Estimated by a model fitted to DFT

beta-Ga2O3, Ba_{Ga}-Ti_{Ga} complex
functional: surrogate HSE06
binding energy (positive if they attract) (Fermi level at the host's own trapped hole's level): 0.12 eV

α-Al2O3 (space group R-3c), Ca on Al's site next to Zn on Al's site
functional: ML-HSE06
binding energy (positive if they attract) (between neutral defects): 0.58 eV

zinc blende GaP (space group F-43m), Si_{Ga}-Cr_{i} complex
functional: ML-HSE06
binding energy (positive if they attract) (Si_Ga(+1) + Cr_i(+1) → Si_Ga–Cr_i(+2)): -0.31 eV

monoclinic HfO2 (space group P21/c), B on Hf's site next to interstitial Li
functional: ML-HSE06
binding energy (positive if they attract) (B_Hf(-1) + Li_i(+1) → B_Hf–Li_i(0)): 1.53 eV

wurtzite AlN (space group P63mc), Li_{Al}-V_{Al} complex
functional: ML-HSE06
binding energy (positive if they attract) (Li_Al(0) + v_Al(0) → Li_Al–v_Al(0)): 1.26 eV

zinc blende ZnS (space group F-43m), V_{Zn}-N_{i} complex
functional: estimated HSE06
binding energy (positive if they attract) (v_Zn(0) + N_i(0) → v_Zn–N_i(0)): 2.41 eV

alpha-quartz SiO2, Sn_{Si}-V_{Si} complex
functional: ML-predicted HSE06
binding energy (positive if they attract) (Sn_Si(0) + v_Si(0) → Sn_Si–v_Si(0)): 1.53 eV

monoclinic ZrO2, Mn_{Zr}-Ti_{Zr} complex
functional: ML-HSE06
binding energy (positive if they attract) (Mn_Zr(+1) + Ti_Zr(0) → Mn_Zr–Ti_Zr(+1)): 0.16 eV

3C-SiC, Ag_{Si}-Mn_{i} complex
functional: ML-estimated HSE06
binding energy (positive if they attract) (Ag_Si(0) + Mn_i(+2) → Ag_Si–Mn_i(+2)): 2.12 eV

rhombohedral perovskite AlLaO3, Sn_{La}-Li_{i} complex
functional: ML-predicted HSE06
binding energy (positive if they attract) (Sn_La(-1) + Li_i(+1) → Sn_La–Li_i(0)): 0.5 eV

anatase TiO2 (space group I41/amd), Ge_{Ti}-Y_{Ti} complex
functional: estimated HSE06
binding energy (positive if they attract) (Ge_Ti(0) + Y_Ti(0) → Ge_Ti–Y_Ti(0)): 0.14 eV

diamond-cubic Ge, O_{i}-O_{i} complex
functional: ML-predicted HSE06
binding energy (positive if they attract) (Fermi level at the conduction band's bottom): 0.6 eV